Estimates, from a fitted model

RbLi3CrGa2O8 / ML-estimated elastic constant C13 / 38.0 gigapascals